Compound	Space group	Method	Zero-frequency electronic birefringence Δn(0)
Li(XeF2)3(AsF6)	P21	ML-r²SCAN+rVV10 shifted to the HSE06 gap	0.164
Rb₂Li₂SrCl₆	C2/m	ML-r²SCAN+rVV10 shifted to the HSE06 gap	0.0167
Y₄CrOSe₆	Pmn2₁	ML-r²SCAN shifted to the HSE06 gap	0.102
LaBiPdS5	P21/c	ML-r²SCAN+rVV10 shifted to the HSE06 gap	0.253
In₄Sb₂Te₇S₂	C2/m	ML-r²SCAN+rVV10 shifted to the HSE06 gap	0.56
ZnAs₂Se₄	I4̄	ML-r²SCAN shifted to the HSE06 gap	0.207
Mg₃PN	P4/mbm	ML-r²SCAN shifted to the HSE06 gap	0.0117
CaAlCdBiO₅	Fmmm	ML-r²SCAN shifted to the HSE06 gap	0.059
Fr₂NpO₂Br₄	P2₁/c	ML-r²SCAN+U shifted to the HSE06 gap	0.035
Si₁₄H₁₇ClN₂O₃	P1̄	ML-r²SCAN+rVV10 shifted to the HSE06 gap	0.121
CsKCuPO₄	P2₁2₁2₁	ML-r²SCAN shifted to the HSE06 gap	0.0196
CuMg(SO4)2	P21/c	ML-r²SCAN+U shifted to the HSE06 gap	0.069